Neural-network predictions for real and hypothetical materials (not simulated directly).

orthorhombic AuBeZr2 (Cmmm, No. 65) was studied in ML-r2SCAN+rVV10, where its estimated electronic band gap equals 0.0 eV.

Within ML-r2SCAN+rVV10, C8H14O12Zn2 (P21/c) is found to have an average electron effective mass of 6 m₀.

the β-(AlxGa1−x)2O3 (x = 0.375)/β-(AlxGa1−x)2O3 (x = 0.625) heterojunction, coherently strained to (−201)-oriented β-Ga2O3 was studied in an ML model of a dielectric-dependent hybrid+SOC (remark: this method failed a lab check), where its hole barrier from the first layer into the second layer equals 0.2 eV.

Within ML-r2SCAN, the Ru_Mn + Mn_Ru antisite pair in cubic Mn7Ru (Im-3m, No. 229) (charge: 0) is found to have an antisite pair formation energy (nearby sites) of -0.2 eV.

monoclinic CoSnY3 (C2/m, No. 12) was studied in ML-r2SCAN, where its estimated electronic band gap equals 0.0 eV.

Within ML-r2SCAN+rVV10, an antifluorite K2S(110)/hexagonal YCuO2(10-10) junction (remark: this method failed a lab check) is found to have an interface separation energy of 0.7 J/m^2.

Within ML-HSE06+SOC, the Si1−xGex (x = 0.1875)/Si1−xGex (x = 0.75) heterojunction, coherently strained to (001)-oriented Si0.5Ge0.5 (remark: this method failed a lab check) is found to have an electron barrier from the first layer into the second layer of 0.4 eV.

Li on Be's site in BeSe (F-43m) was studied in ML-r2SCAN with HSE06 band edges (remark: further charges may be stable), where its E(0/1-) - E_VBM equals 0.5 eV.